According to ML-r²SCAN, CoRh2Se4 in C2/m, no. 12 (remark: without LO-TO splitting) has a maximum zone-center phonon frequency (no LO-TO splitting) of 242 cm^-1. According to ML-r2SCAN+U, Fe2Cr2PrGe2O11 in P1, no. 1 (remark: without LO-TO splitting) has a maximum zone-center phonon frequency (no LO-TO splitting) of 760 cm^-1. According to ML-r2SCANh, Zr2BiAgO2F8 in C2, no. 5 (remark: without LO-TO splitting) has a maximum zone-center phonon frequency (no LO-TO splitting) of 723 cm^-1. According to ML-r2SCAN+rVV10, NbCsCl6 in C2/c, no. 15 (remark: without LO-TO splitting) has a maximum zone-center phonon frequency (no LO-TO splitting) of 370 cm^-1. According to ML-r2SCAN+U, PuYNa2O6 in R3, no. 146 (remark: without LO-TO splitting) has a maximum zone-center phonon frequency (no LO-TO splitting) of 734 cm^-1. According to ML-r²SCAN, YEu3Rb4F16 in P-1, no. 2 (remark: without LO-TO splitting) has a maximum zone-center phonon frequency (no LO-TO splitting) of 478 cm^-1. At the ML-r²SCAN level, Cu3Y2Ba2Ge5 in P-3, no. 147 (remark: without LO-TO splitting) shows a maximum zone-center phonon frequency (no LO-TO splitting) of 235 cm^-1. According to ML-r²SCAN, Al2CdSiN4 in I-42m, no. 121 (remark: without LO-TO splitting) has a maximum zone-center phonon frequency (no LO-TO splitting) of 839 cm^-1. At the ML-r2SCAN+U level, ZnMo5P3O19 in Pmm2 (remark: without LO-TO splitting) shows a maximum zone-center phonon frequency (no LO-TO splitting) of 1116 cm^-1. According to ML-r2SCAN+rVV10, CrRb2S4 in Pnma, no. 62 (remark: without LO-TO splitting) has a maximum zone-center phonon frequency (no LO-TO splitting) of 539 cm^-1. According to ML-PBE0, HfLu6O11 in Cmc2_1, no. 36 (remark: without LO-TO splitting) has a maximum zone-center phonon frequency (no LO-TO splitting) of 716 cm^-1. At the ML-r2SCAN+U level, Fe2Ga3Cr4V3O24 in C2/m, no. 12 (remark: without LO-TO splitting) shows a maximum zone-center phonon frequency (no LO-TO splitting) of 906 cm^-1. According to ML-r2SCAN+U, NiNbPr2HO6 in P2_13, no. 198 (remark: without LO-TO splitting) has a maximum zone-center phonon frequency (no LO-TO splitting) of 1689 cm^-1. At the ML-r²SCAN level, Rh3Mo2MgNa15O19 in C2/m, no. 12 (remark: without LO-TO splitting) shows a maximum zone-center phonon frequency (no LO-TO splitting) of 715 cm^-1. At the ML-r²SCAN level, V3Rh in I4/mmm, no. 139 (remark: without LO-TO splitting) shows a maximum zone-center phonon frequency (no LO-TO splitting) of 313 cm^-1. At the ML-r²SCAN level, NaHP2O6 in Pc, no. 7 (remark: without LO-TO splitting) shows a maximum zone-center phonon frequency (no LO-TO splitting) of 2567 cm^-1. According to ML-r²SCAN, PbInLuRb4O6 in Pnma, no. 62 (remark: without LO-TO splitting) has a maximum zone-center phonon frequency (no LO-TO splitting) of 630 cm^-1. According to ML-r²SCAN, PdSe2S in Cmcm, no. 63 (remark: without LO-TO splitting) has a maximum zone-center phonon frequency (no LO-TO splitting) of 378 cm^-1. According to ML-r²SCAN, NiAgP in P6_3/mmc, no. 194 (remark: without LO-TO splitting) has a maximum zone-center phonon frequency (no LO-TO splitting) of 361 cm^-1. At the ML-r²SCAN level, SnZrCa2N4 in P2/m, no. 10 (remark: without LO-TO splitting) shows a maximum zone-center phonon frequency (no LO-TO splitting) of 620 cm^-1. At the ML-r²SCAN level, MgCe2GeO6 in P2_1/c, no. 14 (remark: without LO-TO splitting) shows a maximum zone-center phonon frequency (no LO-TO splitting) of 673 cm^-1. At the ML-r2SCAN+U level, NdPO3 in P-1, no. 2 (remark: without LO-TO splitting) shows a maximum zone-center phonon frequency (no LO-TO splitting) of 992 cm^-1. According to ML-r2SCAN+rVV10, Mn3Sr4O10 in I4/mmm, no. 139 (remark: without LO-TO splitting) has a maximum zone-center phonon frequency (no LO-TO splitting) of 679 cm^-1. At the ML-r2SCAN+U level, Ca16AuSi7O32 in Cm (remark: without LO-TO splitting) shows a maximum zone-center phonon frequency (no LO-TO splitting) of 1019 cm^-1. At the ML-r²SCAN level, RbMnAs3O6 in P31c (remark: without LO-TO splitting) shows a maximum zone-center phonon frequency (no LO-TO splitting) of 818 cm^-1. At the ML-r²SCAN level, MgY2GeO6 in R3, no. 146 (remark: without LO-TO splitting) shows a maximum zone-center phonon frequency (no LO-TO splitting) of 677 cm^-1. At the ML-r2SCAN+U level, WNiYKO6 in P2_1, no. 4 (remark: without LO-TO splitting) shows a maximum zone-center phonon frequency (no LO-TO splitting) of 854 cm^-1. At the ML-r²SCAN level, SrGe7N10 in Pc, no. 7 (remark: without LO-TO splitting) shows a maximum zone-center phonon frequency (no LO-TO splitting) of 973 cm^-1. According to ML-r²SCAN, BiLi3S3 in Pna2_1, no. 33 (remark: without LO-TO splitting) has a maximum zone-center phonon frequency (no LO-TO splitting) of 408 cm^-1. At the ML-r2SCAN+U level, Cr3Np2Li4NaO8 in C2/c, no. 15 (remark: without LO-TO splitting) shows a maximum zone-center phonon frequency (no LO-TO splitting) of 634 cm^-1. According to ML-r2SCAN+U, Ba9Fe3Sb2AsO21 in I4mm (remark: without LO-TO splitting) has a maximum zone-center phonon frequency (no LO-TO splitting) of 723 cm^-1. According to ML-r2SCAN+rVV10, SrBi2Se4 in R-3m (remark: without LO-TO splitting) has a maximum zone-center phonon frequency (no LO-TO splitting) of 191 cm^-1.